Ag(111) on Si-ended La2SiO5(010) (X1 oxyorthosilicate structure)
functional: ML-r2SCAN+rVV10 with HSE06 band edges
n-type Schottky barrier height: 2.43 eV

Cu(111) on YPO4(100) (zircon structure)
functional: ML-r2SCAN+rVV10 with HSE06 band edges
n-type Schottky barrier height: 3.64 eV

La (001) deposited on Sr-terminated orthorhombic perovskite-type SrHfO$_3$ (101)
functional: ML-r2SCAN+rVV10 with HSE06 band edges
n-type Schottky barrier height: 1.11 eV

Nb (110) deposited on zircon-type ZrSiO$_4$ (101)
functional: ML-r2SCAN+rVV10 with HSE06 band edges
n-type Schottky barrier height: 2.02 eV

Al (001) deposited on wolframite-type MgWO$_4$ (010)
functional: ML-r2SCAN+rVV10 with HSE06 band edges
n-type Schottky barrier height: 0.42 eV

Ir (001) deposited on Sn-terminated orthorhombic perovskite-type SrSnO$_3$ (010)
functional: ML-r2SCAN+rVV10 with HSE06 band edges
n-type Schottky barrier height: 1.37 eV

Pt (001) deposited on bixbyite-type Y$_2$O$_3$ (110)
functional: ML-r2SCAN+rVV10 with HSE06 band edges
n-type Schottky barrier height: 2.96 eV

Pt(001) on Al2SiO5(101) (andalusite structure)
functional: ML-r2SCAN+rVV10 with HSE06 band edges
n-type Schottky barrier height: 3.63 eV

Ca (111) deposited on rock salt-type BaO (110)
functional: ML-r2SCAN+rVV10 with HSE06 band edges
n-type Schottky barrier height: -0.12 eV

In (101) deposited on lithium niobate-type LiNbO$_3$ (11$\bar{2}$0)
functional: ML-r2SCAN+rVV10 with HSE06 band edges
n-type Schottky barrier height: 0.58 eV

Al (111) deposited on ZrO$_2$ (001) (baddeleyite type)
functional: ML-r2SCAN+rVV10 with HSE06 band edges
n-type Schottky barrier height: 0.90 eV

CuZn(110) on CaZrO3(001) (orthorhombic perovskite structure)
functional: ML-r2SCAN+rVV10 with HSE06 band edges
n-type Schottky barrier height: 1.93 eV

Ca (111) deposited on shcherbinaite-type V$_2$O$_5$ (001)
functional: ML-r2SCAN+rVV10 with HSE06 band edges
n-type Schottky barrier height: 0.43 eV

Pt(111) on Y2SiO5(−111) (X2 oxyorthosilicate structure)
functional: ML-r2SCAN+rVV10 with HSE06 band edges
n-type Schottky barrier height: 3.90 eV

Pd (111) deposited on wurtzite-type ZnO (11$\bar{2}$0)
functional: ML-r2SCAN+rVV10 with HSE06 band edges
n-type Schottky barrier height: 0.57 eV

Hf (0001) deposited on TiO$_2$ (101) (rutile type)
functional: ML-r2SCAN+rVV10 with HSE06 band edges
n-type Schottky barrier height: 0.33 eV